Machine-learning estimates, not calculations

Crystal & Space group & Case & Functional & Result \\
\hline
beta-gallium oxide & C2/m, no. 12 & Ca substitutional on Ga neighboring an interstitial K atom & surrogate HSE06 & association energy (positive means attraction) for Fermi level at the host's own trapped hole's level 0.13 eV \\
4H-silicon carbide & - & Si vacancy defect neighboring an interstitial vanadium atom & ML-predicted HSE06 & association energy (positive means attraction) for $\mathrm{Vac_{Si}}$ (q = -2) + $\mathrm{vanadium_{i}}$ (q = 0) → ($\mathrm{Vac_{Si}}$-$\mathrm{vanadium_{i}}$) (q = -2) 4.88 eV \\
rhombohedral perovskite lanthanum aluminate & - & Cd substitutional on Al neighboring a La vacancy defect & estimated HSE06 & association energy (positive means attraction) for p-type limit, E$_F$ = E$_v$ 0.82 eV \\
HfZrO4 & Pc & vacancy of Zr next to interstitial F, an ordered alloy & ML-estimated HSE06 & association energy (positive means attraction) for $\mathrm{Vac_{Zr}}$ (q = -4) + $\mathrm{F_{i}}$ (q = -1) → ($\mathrm{Vac_{Zr}}$-$\mathrm{F_{i}}$) (q = -5) 0.33 eV \\
AlN (aluminum nitride) & - & Sn substitutional on Al neighboring a Zn substitutional on Al & ML-predicted HSE06 & association energy (positive means attraction) for $\mathrm{Sn_{Al}}$ (q = +1) + $\mathrm{Zn_{Al}}$ (q = -1) → ($\mathrm{Sn_{Al}}$-$\mathrm{Zn_{Al}}$) (q = 0) 0.59 eV \\
rutile SnO2 & P42/mnm & In on Sn's site next to interstitial Ni & surrogate HSE06 & association energy (positive means attraction) for $\mathrm{In_{Sn}}$ (q = -1) + $\mathrm{Ni_{i}}$ (q = +2) → ($\mathrm{In_{Sn}}$-$\mathrm{Ni_{i}}$) (q = +1) 1.22 eV \\
alpha-quartz SiO2 & P3221 & C on Si's site next to interstitial Li & surrogate HSE06 & association energy (positive means attraction) for n-type limit, E$_F$ = E$_c$ 2.07 eV \\
molybdenite (molybdenum disulfide) & P6$_3$/mmc, no. 194 & Mg substitutional on Mo neighboring a Mo vacancy defect & estimated HSE06 & association energy (positive means attraction) for neutral defects 2.06 eV \\
CuAu-I ordered InGaAs2 & P-4m2 & Li on In's site next to interstitial Cr, an ordered alloy & ML-HSE06 & association energy (positive means attraction) for $\mathrm{Li_{In}}$ (q = -1) + $\mathrm{Cr_{i}}$ (q = +1) → ($\mathrm{Li_{In}}$-$\mathrm{Cr_{i}}$) (q = 0) 1.61 eV \\
wurtzite GaN & P63mc & Y on Ga's site next to Zn on Ga's site & surrogate HSE06 & association energy (positive means attraction) for $\mathrm{Y_{Ga}}$ (q = 0) + $\mathrm{Zn_{Ga}}$ (q = 0) → ($\mathrm{Y_{Ga}}$-$\mathrm{Zn_{Ga}}$) (q = 0) 0.12 eV \\
sinoite (disilicon dinitride oxide) & - & Re substitutional on Si neighboring an interstitial Cu atom & ML-predicted HSE06 & association energy (positive means attraction) for $\mathrm{Re_{Si}}$ (q = 0) + $\mathrm{Cu_{i}}$ (q = -1) → ($\mathrm{Re_{Si}}$-$\mathrm{Cu_{i}}$) (q = -1) 1.83 eV \\
α-alumina & - & O vacancy defect neighboring an interstitial Cu atom & ML-HSE06 & association energy (positive means attraction) for $\mathrm{Vac_{O}}$ (q = +1) + $\mathrm{Cu_{i}}$ (q = +1) → ($\mathrm{Vac_{O}}$-$\mathrm{Cu_{i}}$) (q = +2) 0.89 eV \\